Approximate values from a learned model for real and hypothetical materials (not calculations)

With ML-r2SCAN, we obtain for the Ca₁₉In₈As₇ (110) surface (No. 225) a work function φ of 3.10 eV.
With ML-r2SCAN, we obtain for the (211) surface of TaMnSi2 (Pbam) a work function φ of 4.39 eV.
With ML-r2SCAN, we obtain for the (114) surface of La2Rh4GaSb3 (P-4m2) a work function φ of 3.89 eV.
Calculations on the Ce₃O₂Se₃ (112) surface (No. 139) with ML-r2SCAN yield a work function φ of 3.86 eV.
With ML-r2SCAN, we obtain for the (10-1) surface of NiP (P21/m) a work function φ of 5.20 eV.
Calculations on the Ti₂CuGa₃ (102) surface (No. 69) with ML-r2SCAN yield a work function φ of 4.38 eV.
Calculations on the LiTi₂SiO₂ (101̄0) surface (No. 194) with ML-r2SCAN yield a work function φ of 3.25 eV.
With ML-r2SCAN, we obtain for the LaMg₄Ta₂Ga₂Ni₇ (701) surface (No. 136) a work function φ of 3.74 eV.